Within ML-r2SCAN, K2ZnP2O7 (P42/mnm) (at 300 K) is found to have a median free path (heat carriers) of 16.1 nm.

Ca1 Ni1 O6 Ti2 (R3, No. 146) (for T = 300 K) was studied in ML-r²SCAN+U, where its median free path (heat carriers) equals 48 nm.